- Cs2SnTe3 (Pbca): ML-r2SCAN + spin-orbit coupling spin-splitting coefficient αVB 0.0000 eV Å
- tetragonal Ta2SrRb2O7 (I4/mmm, #139): ML-r2SCAN + spin-orbit coupling spin-splitting coefficient αVB 0.0000 eV Å
- tetragonal FeMgCa2Sb2F2 (P4/nmm, #129): ML-r2SCAN + spin-orbit coupling spin-splitting coefficient αVB 0.0000 eV Å
- orthorhombic calcium pyroarsenate (Imma, #74): ML-r2SCAN + spin-orbit coupling spin-splitting coefficient αVB 0.0000 eV Å
- monoclinic Te3O2 (Cc, #9): ML-r2SCAN + spin-orbit coupling spin-splitting coefficient αVB 0.3485 eV Å
- monoclinic C24H26Cl14N4Te (C2/m, #12): ML-r2SCAN + spin-orbit coupling spin-splitting coefficient αVB 0.0000 eV Å
- triclinic Pb12VLi5O22 (P1, #1): ML-r2SCAN + spin-orbit coupling spin-splitting coefficient αVB 0.1274 eV Å
- trigonal HgAg4Mg2SrF12 (P-3m1, #164): ML-r2SCAN + spin-orbit coupling spin-splitting coefficient αVB 0.0000 eV Å
- hexagonal Cs6SbH3Br2 (P6_3, #173): ML-r2SCAN + spin-orbit coupling spin-splitting coefficient αVB 0.0855 eV Å
- orthorhombic AlBa2KTe4 (Pnma, #62): ML-r2SCAN + spin-orbit coupling spin-splitting coefficient αVB 0.0000 eV Å
- tetragonal Ta2CdRb2O7 (I4/mmm, #139): ML-r2SCAN + spin-orbit coupling spin-splitting coefficient αVB 0.0000 eV Å
- monoclinic HfMgK2Se4 (P2/m, #10): ML-r2SCAN + spin-orbit coupling spin-splitting coefficient αVB 0.0000 eV Å
- monoclinic MoAg2S2F4 (C2/m, #12): ML-r2SCAN + spin-orbit coupling spin-splitting coefficient αVB 0.0000 eV Å
- triclinic C6H8Tl2O4 (P-1, #2): ML-r2SCAN + spin-orbit coupling spin-splitting coefficient αVB 0.0000 eV Å
- monoclinic LiScTeSe (P2_1, #4): ML-r2SCAN + spin-orbit coupling spin-splitting coefficient αVB 0.1244 eV Å
- InAsO4 (Cmcm): ML-r2SCAN + spin-orbit coupling spin-splitting coefficient αVB 0.0000 eV Å